Neural-network predictions for known or invented materials.

We ran ML-DFT-r2SCAN on the TiN/6H-SiC(000-1) metal-semiconductor junction and found that its interfacial energy per unit area (γ_int) is 1.2 J/m2.
When the RhPb2/Ge(111) metal-semiconductor junction is calculated with ML-DFT-r2SCAN, the interfacial energy per unit area (γ_int) is 0.3 J/m2.
We ran ML-DFT-r2SCAN on TiGe2 on ZnO(0001) and found that its interfacial energy per unit area (γ_int) is -1.4 J/m2.
We ran ML-DFT-r2SCAN on AuSb2 on Si(111), with segregated In and found that its interfacial energy per unit area (γ_int) is 0.6 J/m2.
When the Zr2Si/AlSb(110) metal-semiconductor junction is calculated with ML-DFT-r2SCAN, the interfacial energy per unit area (γ_int) is 0.9 J/m2.
We ran ML-DFT-r2SCAN on the Ca5Sb3/4H-SiC(000-1) metal-semiconductor junction and found that its interfacial energy per unit area (γ_int) is 1.8 J/m2.
When the ScH2/Si(001) metal-semiconductor junction is calculated with ML-DFT-r2SCAN, the interfacial energy per unit area (γ_int) is 0.7 J/m2.
When the TaB/ZnTe(001) metal-semiconductor junction is calculated with ML-DFT-r2SCAN, the interfacial energy per unit area (γ_int) is 2.1 J/m2.
We ran ML-DFT-r2SCAN on the TiCu2Al/CdS(0001) metal-semiconductor junction and found that its interfacial energy per unit area (γ_int) is 0.0 J/m2.
We ran ML-DFT-r2SCAN on the Y2Au/β-Ga2O3(100) metal-semiconductor junction and found that its interfacial energy per unit area (γ_int) is -5.4 J/m2.
We ran ML-DFT-r2SCAN on the TiGa3/ZnS(001) metal-semiconductor junction and found that its interfacial energy per unit area (γ_int) is 0.7 J/m2.
When the TiNi2Ga/AlN(000-1) metal-semiconductor junction is calculated with ML-DFT-r2SCAN, the interfacial energy per unit area (γ_int) is 2.0 J/m2.
When the WB2/GaN(10-10) metal-semiconductor junction is calculated with ML-DFT-r2SCAN, the interfacial energy per unit area (γ_int) is 2.0 J/m2.
We ran ML-DFT-r2SCAN on the Ag3Sn/AlGaN2(0001) metal-semiconductor junction and found that its interfacial energy per unit area (γ_int) is 1.3 J/m2.
When the La3Se4/AlAs(001) metal-semiconductor junction is calculated with ML-DFT-r2SCAN, the interfacial energy per unit area (γ_int) is 0.6 J/m2.
We ran ML-DFT-r2SCAN on the Sc3Si5/ZnSe(110) metal-semiconductor junction and found that its interfacial energy per unit area (γ_int) is -0.2 J/m2.
When the Be2Fe/GaN(000-1) metal-semiconductor junction is calculated with ML-DFT-r2SCAN, the interfacial energy per unit area (γ_int) is 1.0 J/m2.
We ran ML-DFT-r2SCAN on TaPt2 on Ge(111) and found that its interfacial energy per unit area (γ_int) is 0.8 J/m2.
We ran ML-DFT-r2SCAN on La2Ni3 on CdS(10-10) and found that its interfacial energy per unit area (γ_int) is -2.4 J/m2.
We ran ML-DFT-r2SCAN on the HfSi/GaN(000-1) metal-semiconductor junction and found that its interfacial energy per unit area (γ_int) is 0.5 J/m2.
When the Cr3Ga/Cd2SeTe(110) metal-semiconductor junction is calculated with ML-DFT-r2SCAN, the interfacial energy per unit area (γ_int) is 1.7 J/m2.
When RhSn on Ge(001) is calculated with ML-DFT-r2SCAN, the interfacial energy per unit area (γ_int) is 0.7 J/m2.
We ran ML-DFT-r2SCAN on the PdCu3/BP(001) metal-semiconductor junction and found that its interfacial energy per unit area (γ_int) is 1.0 J/m2.
When the SrVO3/β-Ga2O3(100) metal-semiconductor junction is calculated with ML-DFT-r2SCAN, the interfacial energy per unit area (γ_int) is 0.3 J/m2.
We ran ML-DFT-r2SCAN on the MoIr3/GaP(001) metal-semiconductor junction and found that its interfacial energy per unit area (γ_int) is 1.2 J/m2.
We ran ML-DFT-r2SCAN on the RhGe/ZnO(0001) metal-semiconductor junction and found that its interfacial energy per unit area (γ_int) is 1.5 J/m2.
When NiSb on ZnO(10-10) is calculated with ML-DFT-r2SCAN, the interfacial energy per unit area (γ_int) is 1.2 J/m2.
We ran ML-DFT-r2SCAN on AuGa on AlGaN2(000-1) and found that its interfacial energy per unit area (γ_int) is 1.6 J/m2.
We ran ML-DFT-r2SCAN on the VN/In2AsP(001) metal-semiconductor junction and found that its interfacial energy per unit area (γ_int) is 0.8 J/m2.
We ran ML-DFT-r2SCAN on the Sc/AlGaSb2(110) metal-semiconductor junction and found that its interfacial energy per unit area (γ_int) is -1.6 J/m2.
When the TiSb2/InGaP2(001) metal-semiconductor junction is calculated with ML-DFT-r2SCAN, the interfacial energy per unit area (γ_int) is 0.7 J/m2.
When the HfNi2Ga/GaSb(001) metal-semiconductor junction is calculated with ML-DFT-r2SCAN, the interfacial energy per unit area (γ_int) is 0.7 J/m2.